Surrogate-model predictions

We ran surrogate r2SCAN+rVV10 on I4/mmm WSi2(001) on C2/c LuNbO4(010) (remark: this method failed a lab check: work of separation) and found that its ideal work of separation (W_sep) is 1.2 J m-2.
We ran surrogate r2SCAN+rVV10 on Hf3AlN(010) grown on TaRu(110) and found that its ideal work of separation (W_sep) is 4.9 J m-2.
When Pm-3n Nb3Au(110) on Fm-3m Au(111) is calculated with surrogate r2SCAN+rVV10, the ideal work of separation (W_sep) is 3.9 J m-2.
When P-4m2 CdZnTe2(112) [zincblende (110)] on Pmmm KAuO2(010) is calculated with surrogate r2SCAN+rVV10, the ideal work of separation (W_sep) is 0.3 J m-2.
We ran surrogate r2SCAN+rVV10 on La2O2S(01-11) grown on SrZn2As2(10-11) and found that its ideal work of separation (W_sep) is 1.2 J m-2.
When ZrNi3(0001) grown on Pd3S(110) is calculated with surrogate r2SCAN+rVV10, the ideal work of separation (W_sep) is 3.4 J m-2.
We ran surrogate r2SCAN+rVV10 on Fm-3m Al(100) on F-43m CuI(111)B (remark: this method failed a lab check: work of separation) and found that its ideal work of separation (W_sep) is 0.6 J m-2.
We ran surrogate r2SCAN+rVV10 on Nb(110) on BaF2(111) (fluorite structure) (remark: this method failed a lab check: a work of adhesion's change between two substrates) and found that its separation work is 0.7 J m-2.
We ran surrogate r2SCAN+rVV10 on Pnma Ni2Ge(001) on R-3m CuRhO2(10-14) (remark: this method failed a lab check: work of separation) and found that its ideal work of separation (W_sep) is 2.4 J m-2.
We ran surrogate r2SCAN+rVV10 on ScSi(010) grown on BiAlO3(11-20) (remark: this method failed a lab check: work of separation) and found that its ideal work of separation (W_sep) is 2.8 J m-2.
When TaS2(0001) grown on Zr3AlN(010) is calculated with surrogate r2SCAN+rVV10, the ideal work of separation (W_sep) is 3.2 J m-2.
We ran surrogate r2SCAN+rVV10 on TiAl3(101) grown on NiS(02-21) and found that its ideal work of separation (W_sep) is 3.2 J m-2.
When P-62m Pd2Ge(11-21) on P42/mnm TaO2(100) is calculated with surrogate r2SCAN+rVV10, the ideal work of separation (W_sep) is 1.1 J m-2.
We ran surrogate r2SCAN+rVV10 on Mo2N(001) grown on CaSO4(010) (remark: this method failed a lab check: work of separation) and found that its ideal work of separation (W_sep) is 0.9 J m-2.
When hexagonal C(0001) grown on ZnSe2(110) is calculated with surrogate r2SCAN+rVV10 (remark: this method failed a lab check: work of separation), the ideal work of separation (W_sep) is 0.2 J m-2.
We ran surrogate r2SCAN+rVV10 on Pm-3m ScPt3(100) on P63/mmc NiSb(10-11) and found that its ideal work of separation (W_sep) is 3.3 J m-2.
We ran surrogate r2SCAN+rVV10 on the ZrSi(111)/TiAl(101) interface (remark: this method has passed no lab check, and failed one on pairs that react) and found that its separation work is 2.8 J m-2.
We ran surrogate r2SCAN+rVV10 on Ni2Si(001) grown on CaHBr(001) (remark: this method failed a lab check: work of separation) and found that its ideal work of separation (W_sep) is 0.4 J m-2.
When SrAg5(11-21) grown on Sr2Sn(100) is calculated with surrogate r2SCAN+rVV10 (remark: this method failed a lab check: work of separation), the ideal work of separation (W_sep) is 1.2 J m-2.
When TiN(001) on Pb-ended PbTiO3(100) (tetragonal perovskite structure) is calculated with surrogate r2SCAN+rVV10 (remark: this method failed a lab check: a work of adhesion's change between two substrates), the separation work is 0.7 J m-2.
We ran surrogate r2SCAN+rVV10 on Fm-3m HoAs(100) on I4/mmm NbPd3(001) and found that its ideal work of separation (W_sep) is 3 J m-2.
When Dy(0001) grown on Li2Se(111) is calculated with surrogate r2SCAN+rVV10 (remark: this method failed a lab check: work of separation), the ideal work of separation (W_sep) is 0.8 J m-2.
We ran surrogate r2SCAN+rVV10 on the baddeleyite-type HfO2(111)/CuPd(110) interface (remark: this method failed a lab check: a work of adhesion's change between two substrates) and found that its separation work is 1.2 J m-2.
When Pm-3m TmMg(110) on I4/mcm Pt3Ge(211) is calculated with surrogate r2SCAN+rVV10, the ideal work of separation (W_sep) is 4.2 J m-2.
When Pm-3m CoGa(110) on P-3m1 SrMg2As2(0001) is calculated with surrogate r2SCAN+rVV10 (remark: this method failed a lab check: work of separation), the ideal work of separation (W_sep) is 1.2 J m-2.
When Y4C5(110) grown on RuO2(110) is calculated with surrogate r2SCAN+rVV10, the ideal work of separation (W_sep) is 3 J m-2.
We ran surrogate r2SCAN+rVV10 on P63/mmc Tm(10-10) on P-6m2 WN(0001) and found that its ideal work of separation (W_sep) is 5.3 J m-2.
We ran surrogate r2SCAN+rVV10 on ZrTe(10-11) grown on Pt(100) and found that its ideal work of separation (W_sep) is 4.1 J m-2.
We ran surrogate r2SCAN+rVV10 on P-3m1 BaMg2As2(0001) on R-3m Sb2Te3(0001) and found that its ideal work of separation (W_sep) is 0.6 J m-2.
When LaNi2(111) grown on Ta2AlC(0001) is calculated with surrogate r2SCAN+rVV10, the ideal work of separation (W_sep) is 3.2 J m-2.
When MgO(100) grown on ZnIn2Se4(001) is calculated with surrogate r2SCAN+rVV10, the ideal work of separation (W_sep) is 0.6 J m-2.
We ran surrogate r2SCAN+rVV10 on RuGa2(001) grown on rhombohedral MoS2(0001) and found that its ideal work of separation (W_sep) is 0.7 J m-2.